A fitted model's guesses (not first-principles results):

Q: What does ML-r²SCAN give for a neutral gallium-site vacancy (VGa) in BeGa4As4S (R3m) (Ga-rich)?
A: The formation energy E_f is 3.39 eV.

Task: estimate the ML-r²SCAN result for a dilute P impurity in elemental lithium (P6_3/mmc).
Answer: solution energy relative to the elemental solute -2.23 eV